ML-r²SCAN gives Y5Sn3Si (space group P63/mcm) a daylight through a 10 nm film of 27.4 %. ML-r²SCAN gives Ca6Ti3Ag4Rh12Au2 (space group R3m) a daylight through a 10 nm film of 23.5 %. ML-r²SCAN predicts that Ta5Os (space group C2/m) has a daylight through a 10 nm film of 18.9 %. ML-r²SCAN predicts that Mn2Ni2IrAuAl2 (space group P-4m2) has a daylight through a 10 nm film of 33.5 %. ML-r²SCAN predicts that ScRh3Ta2 (space group P6/mmm) has a daylight through a 10 nm film of 19.0 %. ML-r²SCAN predicts that BaRh4Ga6 (space group P-6m2) has a daylight through a 10 nm film of 25.6 %. ML-r²SCAN gives Sr5Ga6Sn (space group C2/m) a daylight through a 10 nm film of 26.8 %. ML-r²SCAN predicts that BaSc10Ga3Pd8 (space group R3m) has a daylight through a 10 nm film of 35.0 %. ML-r²SCAN gives Au2FeSi2 (space group P-3m1) a daylight through a 10 nm film of 20.2 %. ML-r²SCAN predicts that Ta8Nb2AlZn7Fe14 (space group P2) has a daylight through a 10 nm film of 18.1 %. ML-r²SCAN gives CaZn2InLa (space group Imm2) a daylight through a 10 nm film of 26.1 %. ML-r²SCAN predicts that YCoAl4 (space group Cmcm) has a daylight through a 10 nm film of 19.9 %. ML-r²SCAN predicts that Ta4Ge5 (space group Cmmm) has a daylight through a 10 nm film of 21.0 %. ML-r²SCAN gives RuAl6Pt2 (space group P-62m) a daylight through a 10 nm film of 27.9 %. ML-r²SCAN predicts that Co2IrGa4 (space group I4/mmm) has a daylight through a 10 nm film of 29.0 %. ML-r²SCAN predicts that La2TiPd3Ge4 (space group P-4m2) has a daylight through a 10 nm film of 27.5 %. ML-r²SCAN predicts that Ba5Pd4Au (space group P4/mmm) has a daylight through a 10 nm film of 30.2 %. ML-r²SCAN gives VNi15Sn4 (space group P4/mmm) a daylight through a 10 nm film of 21.1 %. ML-r²SCAN+rVV10 predicts that La5Al2Te2 (space group Cmce) has a daylight through a 10 nm film of 40.7 %. ML-r²SCAN gives ScCoSn3 (space group Cmmm) a daylight through a 10 nm film of 21.1 %. ML-r²SCAN predicts that Y5Mn2Bi (space group I4/mcm) has a daylight through a 10 nm film of 34.3 %. ML-r²SCAN gives ZnNi7Sn8 (space group Pnma) a daylight through a 10 nm film of 25.2 %. ML-r²SCAN predicts that Ca3AgGa (space group P21/m) has a daylight through a 10 nm film of 41.9 %. ML-r²SCAN gives LaCoIn4 (space group P-6) a daylight through a 10 nm film of 16.8 %. ML-r²SCAN predicts that Ta6PdSn (space group Pm-3) has a daylight through a 10 nm film of 15.8 %. ML-r²SCAN+rVV10 predicts that Ba8Sr3Ga2Pt2 (space group Pmma) has a daylight through a 10 nm film of 46.5 %. ML-r²SCAN gives Zr3TiC2Se2 (space group P3m1) a daylight through a 10 nm film of 41.1 %. ML-r²SCAN predicts that YSc2Rh2Ga2 (space group R-3m) has a daylight through a 10 nm film of 33.3 %. ML-r²SCAN gives YZn3Ga2 (space group Immm) a daylight through a 10 nm film of 12.7 %. ML-r²SCAN gives Nb6GeP (space group Pm-3) a daylight through a 10 nm film of 15.9 %. ML-r²SCAN predicts that Al6V3Cr2Pt17Rh2 (space group R-3m) has a daylight through a 10 nm film of 17.5 %. ML-r²SCAN predicts that WRh5Zn4 (space group P4/mmm) has a daylight through a 10 nm film of 25.1 %.